formula & space group & system & functional & remark & result \\
\hline
Pnma PtGe(101) on I-42d CuAlTe2(110), fit 2 & - & - & ML-r2SCAN+rVV10 & this method failed a lab check & work of separation 1.17 J/m² \\
trigonal Ti2O(01-11)/tetragonal CuInTe2(110) interface & - & - & ML-r2SCAN+rVV10 with HSE06 band edges & this method failed a lab check & electron barrier 0.27 eV \\
monoclinic Ta2Se3(10-1)/rhombohedral BaSiF6(10-10) interface & - & - & ML-r2SCAN+rVV10 & this method failed a lab check & work of separation 0.28 J/m² \\
Zr2O3 & P-4m2 & - & ML-HSE06 hybrid DFT & - & estimated band gap 0.11 eV \\
BaRhMgN & P4/nmm & - & ML-r2SCAN meta-GGA & - & plasma frequency 4.12 eV \\
Yb3GaC & Pm-3m & - & ML-r2SCAN meta-GGA & - & phonon-limited resistivity at 300 K 54 μΩ cm \\
FeCo2ZnC (iron cobalt zinc carbide) & #99 & - & ML-DFT (PBEsol) & - & phonon-limited resistivity at 300 K 28.9 μΩ cm \\
Ba2CoSbO6 & #14 & (011) face, from the bulk band edges & ML-HSE06 hybrid DFT & - & ionization energy 5.47 eV \\
TiGaFeBi4PdO12 & #1 & - & ML-HSE06 hybrid DFT & - & electronic permittivity 5.89 \\
β-Al0.25Ga1.75O3/β-Al1.25In0.25Ga0.5O3 on β-Ga2O3(−201) & - & - & an ML model of a dielectric-dependent hybrid+SOC & this method failed a lab check & hole barrier from the first layer into the second 0.10 eV \\
Mg3Mn2N4 (magnesium manganese nitride) & #1 & - & ML-r2SCAN meta-GGA & - & estimated band gap 0.08 eV \\
hexagonal Ti2AlC(0001)/orthorhombic SrIn2O4(100) interface & - & - & ML-r2SCAN+rVV10 with HSE06 band edges & this method failed a lab check & electron barrier -0.22 eV \\